# Learned estimates of DFT results for materials that may not exist (not simulated directly)

With ML-DFT (r2SCAN), we obtain for a (010)-oriented surface of Ba2Sn(OH)8 (space group P21/c) (from the bulk band edges) an ionisation energy of 5.81 eV.
With an ML model of a dielectric-dependent hybrid+SOC, we obtain for β-Al0.5In0.5GaO3/β-Ga2O3 on β-Al1.5In0.25Ga0.25O3(−201) (remark: this method failed a lab check) a ΔEc (second layer relative to the first layer) of -0.03 eV.